Estimates, from a fitted model

For each compound: ML-estimated atomic volume [Å³ per atom]; ML-estimated thermal conductivity κ [W/m·K]; ML-estimated compression modulus [GPa]; ML-estimated formation enthalpy [eV/atom]
Tl6I4O is 35.0, 0.33, 17.3, -0.63
FeGa3Ge8Te7N5 is 23.1, 2.2, 39.8, -0.19
Sr3Cr2Se7F2 is 22.4, 1.0, 46.5, -1.7
C4Li4O16TiZr2 is 10.54, 2.7, 72, -2.4
CaB2Pd3 is 13.65, 32, 156, -0.51
RbGdTe2O8 is 15.16, 2.7, 71, -1.9
WI6 is 37.6, 0.9, 12.3, -0.14
MnFeF5 is 13.23, 2.9, 52, -2.7
CoH12C4Se2Cl4O2 is 12.97, 1.3, 11.6, -0.43
Ca3Mo4P6H12O30 is 10.91, 2.7, 60, -2.1
Pb4Pd is 26.1, 17, 52, -0.14
Sr4FeGa2Se6F4 is 21.0, 1.3, 54, -2.3
Sm0.21Lu0.79VO4 is 13.21, 6.4, 137, -3.1
Ta3Si2 is 15.58, 20, 225, -0.57
Na4PbCl6 is 25.2, 0.73, 21.2, -1.8
Cs3Sb7Se12 is 31.8, 0.64, 19.8, -0.53
SrZnAs2O7 is 13.35, 1.8, 71, -2.0
Ca3CdH4N4 is 12.25, 3.6, 54, -0.65
HfCl3O8 is 15.69, 2.7, 24.2, -0.69
Be13Cr is 8.35, 49, 131, -0.07
K6La2Sb3 is 39.1, 0.9, 19.2, -0.65
HfPd2 is 16.59, 20, 162, -0.8
Nd3AlO6 is 14.55, 2.8, 138, -3.7
CsInBP2HO9 is 13.18, 1.8, 50.1, -2.4
Ba8Re2Se3O24 is 15.61, 1.4, 61, -2.3
NdPrO3 is 15.58, 2.0, 138, -3.7
K2TcRuS2O12 is 14.52, 1.9, 30.1, -1.6
KBa2O3 is 20.3, 1.6, 59, -2.4
COLiBr is 18.45, 2.5, 13.5, -1.2
TmCoAs (P63/mmc) is 17.08, 3.8, 117, -1.0
CeAl2Ni3 is 15.35, 26, 120, -0.57
W3Co7B2 is 10.81, 4.7, 307, -0.19